Properties predicted by machine learning for known or invented materials (not simulated directly)

Within ML-r2SCAN, CaIrSi (No. 62) is found to have a room-temperature resistivity of 43 μΩ·cm. Within ML-r2SCAN with HSE06 band edges, LaIr2 on Si(001), with segregated Te (remark: this method failed a lab check) is found to have an n-SBH of 0.4 eV. Within ML-r2SCAN, Y3Ru4B4N3 (I4/mmm) is found to have a compression modulus of 219 GPa. the NiTe$_2$/1L MoSSe (Se side down) contact was studied in ML-r2SCAN+rVV10 with HSE06 band edges (remark: this method failed a lab check), where its n-SBH equals 1.0 eV. glassy Si$_{26.6}$Mg$_{11.2}$Ca$_{3.7}$O$_{39.2}$N$_{19.3}$ was studied in ML-r2SCAN+rVV10 (remark: a learned potential made the glass), where its mass density equals 2.8 g cm⁻³. Within ML-r2SCAN, Ni7Pd4Au21 (I4/mcm) is found to have a compression modulus of 164 GPa. Li on In's site in AgInS2 (P21/m) was studied in ML-HSE06 (remark: further charges may be stable), where its acceptor ionization energy (0/-) equals 0.1 eV. Within ML-r2SCAN, the (001) face of Ta$_3$Cd (No. 129) is found to have a vacuum work function of 4.0 eV. Within ML-r2SCAN, a largely disordered Pt$_3$La/amorphous Al$_2$O$_3$ gate stack (remark: a learned potential made the glass) is found to have an unrelaxed W$_{sep}$ of 2.5 J/m^2. Within an ML model of a dielectric-dependent hybrid + SOC, PbHf0.25Ti0.75O3/YLuO3 on SrZr0.25Ti0.75O3(001) (remark: this method failed a lab check) is found to have a valence band offset ΔE$_v$ (positive if lower in YLuO$_3$) of 0.5 eV. a Hf$_3$Rh/amorphous Al$_2$O$_3$ gate stack was studied in ML-r2SCAN (remark: a learned potential made the glass), where its unrelaxed W$_{sep}$ equals 3.6 J/m^2. CuAu (101) in contact with Li$_2$SiO$_3$ (100) was studied in ML-r2SCAN+rVV10 with HSE06 band edges, where its n-SBH equals 3.9 eV. Within ML-r2SCAN+rVV10 with HSE06 band edges, ScF$_3$ (110) contacted by Cr$_2$AlC (0001) (remark: this method failed a lab check) is found to have an n-SBH of 2.1 eV. The (210) face of HfCuSi (No. 62) was studied in ML-r2SCAN, where its vacuum work function equals 4.3 eV. Within ML-vdW-DF-cx, Ag$_3$SI (No. 14) is found to have an estimated electronic band gap of 0.4 eV. Within ML-r2SCAN, the (010) face of ErGa$_3$O$_6$ (No. 8) is found to have a surface energy of 1.6 J/m^2.